Within ML-RPBE, the (111) surface of CoPt6Cu [Fm-3m] is found to have an adsorption energy of S by RPBE of -1.5 eV. The (103) surface of SrCu2As2 [I4/mmm] was studied in an ML model of the study of adsorption in HSE06+D4 (starting from r²SCAN's structures), where its adsorption energy of Cl by HSE06+D4 equals -1.4 eV. The (11-2) surface of Ce₂K₃S₆Y [C2/m] was studied in an ML model of the study of adsorption in HSE06+D4 (starting from r²SCAN+rVV10's structures), where its adsorption energy of S by HSE06+D4 equals -0.9 eV. The (100) surface of N₃Rb₃Tc [P2₁/c] was studied in an ML model of the study of adsorption in HSE06 (starting from r²SCAN's structures), where its adsorption energy of S by HSE06 equals -1.4 eV. The (0001) surface of CdS₄Zn₃ [R3m] was studied in an ML model of the study of adsorption in HSE06 (starting from r²SCAN's structures), where its adsorption energy of NH3 by HSE06 equals -0.9 eV. Within an ML model of the study of adsorption in HSE06 (starting from r²SCAN's structures), the (112) surface of AlCuIr₂ [I4/mmm] is found to have an adsorption energy of H by HSE06 of -0.9 eV. Within an ML model of the study of adsorption in HSE06 (starting from r²SCAN's structures), the (110) surface of TiVRh2 [Cmcm] is found to have an adsorption energy of O by HSE06 of -1.7 eV. The (10-10) surface of C₂Ca₂Mo₂Sc [P6₃/mmc] was studied in ML-RPBE, where its adsorption energy of CO by RPBE equals -1.8 eV. The (10-12) surface of AlIr2 [P63/mmc] was studied in ML-BEEF-vdW, on RPBE's structures, where its adsorption energy of CO by BEEF-vdW equals -2.1 eV. Within ML-RPBE, the (110) surface of Nb2N [P4/mmm] is found to have an adsorption energy of H by RPBE of -0.8 eV. Within ML-RPBE, the (001) surface of AlCMnNNb [Cm] is found to have an adsorption energy of H by RPBE of -0.3 eV. The (100) surface of MnO₈Zn₆ [Fm-3m] was studied in ML-RPBE, where its adsorption energy of H by RPBE equals -0.9 eV. The (001) surface of Na₂O₈RhTi₂Y [P2₁2₁2₁] was studied in an ML model of the study of adsorption in HSE06+D4 (starting from r²SCAN's structures), where its adsorption energy of NH3 by HSE06+D4 equals -1.6 eV. The (001) surface of CrNbO₄ [C2/m] was studied in an ML model of the study of adsorption in HSE06+D4 (starting from r²SCAN's structures), where its adsorption energy of H2O by HSE06+D4 equals -1.1 eV. Within an ML model of the study of adsorption in HSE06 (starting from r²SCAN's structures), the (10-10) surface of NaCl [P63mc] is found to have an adsorption energy of H by HSE06 of 2.1 eV. The (100) surface of F₇Ga₈O [Fm-3m] was studied in ML-DFT (r2SCAN), where its adsorption energy of H by r2SCAN equals -0.2 eV.